The (110) surface of InSiO3 [C2/c] (from the bulk band edges) was studied in ML-r2SCAN+U, where its ionization energy equals 6.43 eV. the Ru3SeS5 (001) surface [P212121] (from the bulk band edges) was studied in ML-hybrid DFT (HSE06), where its ionization energy equals 5.71 eV. Within ML-DFT (r2SCAN), the AgMgNO4 (110) surface [Pnma] (from the bulk band edges) is found to have an ionization energy of 6.55 eV. the B4Sb3P (100) surface [P-43m] (from the bulk band edges) was studied in ML-hybrid DFT (HSE06), where its ionization energy equals 4.86 eV. The (10-1) surface of Al4Cu3Te4AuSe4 [P21] (from the bulk band edges) was studied in ML-DFT (r2SCAN), where its ionization energy equals 5.20 eV. The (02-21) surface of Tl4Cu2Se3 [R-3c] (from the bulk band edges) was studied in ML-hybrid DFT (HSE06), where its ionization energy equals 4.42 eV. the BaY2SnSe6 (100) surface [P-1] (from the bulk band edges) was studied in ML-hybrid DFT (HSE06), where its ionization energy equals 5.43 eV. the Cu16InB15S32 (102) surface [P-4] (from the bulk band edges) was studied in ML-hybrid DFT (HSE06), where its ionization energy equals 5.90 eV. the ordered ZnSn0.5Si0.5As2 (110) surface [I-42m] (from the bulk band edges) was studied in ML-DFT (r2SCAN), where its ionization energy equals 5.01 eV. the CaZn2O3 (010) surface [Cmc21] (from the bulk band edges) was studied in ML-hybrid DFT (HSE06), where its ionization energy equals 5.97 eV. Within ML-hybrid DFT (HSE06), the ordered GeSe0.5S0.5 (210) surface [Pnma] (from the bulk band edges) is found to have an ionization energy of 5.43 eV. the Pa3Nb3In8Pd2O31 (001) surface [P2/c] (from the bulk band edges) was studied in ML-hybrid DFT (HSE06), where its ionization energy equals 7.66 eV. the Sc2Mn2Te3Se2 (010) surface [P2/c] (from the bulk band edges) was studied in ML-r2SCAN+rVV10, where its ionization energy equals 4.91 eV. the Ra2Zr7O16 (0001) surface [R-3] (from the bulk band edges) was studied in ML-DFT (r2SCAN), where its ionization energy equals 6.05 eV. the CaOsF6 (0001) surface [R-3] (from the bulk band edges) was studied in ML-r2SCAN+rVV10, where its ionization energy equals 6.61 eV. Within ML-hybrid DFT (HSE06), the NaCdBSe3 (10-1) surface [P-1] (from the bulk band edges) is found to have an ionization energy of 5.69 eV. Within ML-DFT (r2SCAN), the Cs2MgHF3 (121) surface [Immm] (from the bulk band edges) is found to have an ionization energy of 4.55 eV. Within ML-DFT (r2SCAN), the (130) surface of Sr2MgMoO6 [I4/m] (from the bulk band edges) is found to have an ionization energy of 6.38 eV. The (10-10) surface of Ba4Mn5Ge4S15 [P321] (from the bulk band edges) was studied in ML-hybrid DFT (HSE06), where its ionization energy equals 5.16 eV. the Cu2MoO4 (010) surface [Pbca] (from the bulk band edges) was studied in ML-r2SCAN+U, where its ionization energy equals 5.73 eV. Within ML-hybrid DFT (HSE06), the RaLaAuS3 (001) surface [Cmcm] (from the bulk band edges) is found to have an ionization energy of 5.14 eV. Within ML-DFT (r2SCAN), the (110) facet of scandium disilicate (Sc2Si2O7) [C2/m] (from the bulk band edges) is found to have an ionization energy of 7.87 eV. Within ML-hybrid DFT (HSE06), the (10-1) surface of Sr2GaGeS6 [P21/c] (from the bulk band edges) is found to have an ionization energy of 6.04 eV. the CsNa2TaP8 (100) surface [P4/nnc] (from the bulk band edges) was studied in ML-DFT (r2SCAN), where its ionization energy equals 4.32 eV.